Estimated by a model fitted to DFT

* Te(10-10)/MnS(100) interface: ML-estimated r²SCAN+rVV10 work per unit area to separate the interface into two free surfaces 0.4 J m-2
* ScPt(110)/BaMgF4(010) interface: ML-estimated r²SCAN+rVV10 (remark: this method failed a lab check: work of separation) work per unit area to separate the interface into two free surfaces 0.6 J m-2
* MoSi2(101)/ThGe(100) interface: ML-estimated r²SCAN+rVV10 work per unit area to separate the interface into two free surfaces 2.5 J m-2
* CuPd(110) on top of Ti-terminated Ti3SiC2(0001) (312 MAX type): ML-estimated r²SCAN+rVV10 (remark: this method has passed no lab check, and failed one on pairs that react) reversible work per unit area to separate the interface into two free surfaces 4.7 J m-2
* ZrTe2(0001)/V2AlC(0001) interface: ML-estimated r²SCAN+rVV10 work per unit area to separate the interface into two free surfaces 1.9 J m-2
* NbC(100)/Ge(100) interface: ML-estimated r²SCAN+rVV10 (remark: this method failed a lab check: work of separation) work per unit area to separate the interface into two free surfaces 1.3 J m-2
* Fm-3m CaSe(100) on P-3m1 Ba3MgNb2O9(10-12): ML-estimated r²SCAN+rVV10 work per unit area to separate the interface into two free surfaces 0.9 J m-2
* CuAu(110)/YGa2(10-11) interface: ML-estimated r²SCAN+rVV10 work per unit area to separate the interface into two free surfaces 2.7 J m-2